To the reader: each result here is what a machine-learned model estimates the named functional would give, not a calculation or measurement. Some random noise has been added.

If you need the binding energy (positive if they attract) (between neutral defects) for the palladium-calcium pair (PdZn–CaZn) in zinc blende ZnS (F-43m), estimated HSE gives about 0.5 eV.
For reference, the estimated r²SCAN segregation energy per dopant atom for one vanadium atom in an interstitial position at the ScNi₂Ga (relaxed from COD 1523490)/Si (110) interface (remark: an idealized interface) is about -2.3 eV.
According to estimated HSE, the complex binding energy (neutral defects, energy cost of separating the pair) for zinc in an interstitial position neighboring titanium-site antimony in rutile TiO₂ (P4₂/mnm) equals 0.2 eV.
Next is an interface between ReSi (relaxed from COD 4124670) and SiGe (100) containing a single C interstitial (remark: an idealized interface), where estimated r²SCAN puts the segregation energy per dopant atom at about -1.8 eV.
The short answer is that the estimated r2SCAN+rVV10 work of separation for Nb (110)/Ta₂C (0001) with H at a dose of 9.0e14 cm^-2 between film and substrate (remark: this method has passed no lab check, and failed one on pairs that react) is about 4.50 J/m^2.
Question: For a nearest-neighbor Va_Ti–Ga_Ti pair in anatase TiO₂ (I4₁/amd), what is the binding energy (positive if they attract) (between neutral defects) in estimated HSE? Answer: -1.22 eV.
According to estimated HSE, the association energy for neutral pair from neutral constituents (positive if bound) for Be on Si's site next to Nb on Si's site in diamond cubic Si (Fd-3m) equals 1.9 eV.
Note on a manganese dopant on a calcium site complexed with a chlorine dopant on a fluorine site in fluorite CaF2: complex binding energy for neutral pair from neutral constituents (isolated defects minus complex) with estimated HSE is 0.4 eV.
Within estimated HSE, the Eb (energy cost of separating the pair) for neutral defects for substitutional N on the Te site paired with substitutional Br on the Te site in zinc-blende CdTe (F-43m, No. 216) comes to 1.6 eV.
Applied to Pb (001) on Ti₂N (111) with 5.2 C atoms per square nanometre trapped beneath the film (remark: this method has passed no lab check, and failed one on pairs that react), estimated r2SCAN+rVV10 gives the relaxed work of adhesion as 1.2 J/m^2.
In the estimated HSE description of a substitutional Na atom paired with a substitutional Ti atom in diamond-cubic Ge, the binding energy Eb (positive means attraction) for neutral defects is 2.2 eV.
For one N atom in an interstitial position at the boundary between Ge (110) and a film of Hf (remark: an idealized interface), we find the estimated r²SCAN interface segregation energy (referenced to the dopant inside the semiconductor, negative if the best interface site attracts it) to be about -3.0 eV.
With the estimated HSE functional, the interstitial-to-cluster binding energy for N at an interstitial site bound to the dopant-decorated vacancy Ge4V in diamond cubic elemental silicon (remark: all defects neutral) works out to about 2.84 eV.
Density functional theory with estimated HSE puts the binding energy of the complex (energy cost of separating the pair) for neutral defects for a C-for-P substitution adjacent to a Ru interstitial in 3C-GaP at 1.73 eV.
Result for RuAl (110) bonded to MoC (101̄0) with 4.1 atoms/nm² of Al in between (remark: not checked against measurements), estimated r²SCAN level, relaxed film-substrate work of separation: about 1.8 J/m^2.
